Approximate values: calculated results with some random noise added.

The value we adopt for the approximate hybrid DFT (HSE06) transition level ε(+/0) measured from the VBM of the zinc-hafnium pair (ZnIn–HfIn) in c-In2O3 is -0.1 eV.
The table lists the approximate r2SCAN (VASP, relaxed) change in n-type Schottky barrier height for B for Si in plane 2 (site 1, with 4 Si as neighbours) at a contact of amorphous Ti0.50Si0.50 on Si, sample 14 as 0.17 eV.
Entry for the silicon-silicon pair (SiN–SiN) in β-Si3N4 (remark: Si_N–Si_N(-4) may not be converged; some electrons of Si_N–Si_N(-4) may be the host's own): approximate DFT (r2SCAN) metastable transition level ε(3-/4-) measured from the VBM = about 3.87 eV.
The p-type SBH that approximate r2SCAN+rVV10 with HSE06 band edges assigns to ZrW2(111) on a FeAs2(001) substrate (remark: this method failed a lab check: a barrier's change between two metals on one substrate) is 0.54 eV.
Next is the hydrogen-vacancy pair (H(i)–V(N)) in AlN, where approximate hybrid DFT (HSE06) puts the E_b (positive means attraction) for neutral pair from neutral constituents at 2.9 eV.
Modelling vanadium migration by the vacancy mechanism in Rh (Fm-3m, fcc, on Rh's site, paired with a vacancy of Rh) with approximate DFT (r2SCAN), one finds that the dopant–vacancy binding energy (positive for a bound pair) is -0.10 eV.
For the segregation energy relative to the bulk for B for Si in plane 5 (site 1, with 4 Si as neighbours) at a contact of amorphous Ti0.50Si0.50 on Si, sample 3, the approximate HSE06+SOC value is -1.0 eV.
Our approximate DFT (r2SCAN) estimate of the change in band lineup (In0.5Ga0.5P minus GaAs) for Bi in place of As or P at the interface of In0.5Ga0.5P on GaAs(001) (1.56×10¹⁴ per cm²) is -0.01 eV.
For reference, the approximate PBE0 transition level ε(2+/+) measured from the VBM for the tantalum-chlorine pair (TaZr–ClO) in baddeleyite (ZrO2) is 4.6 eV.
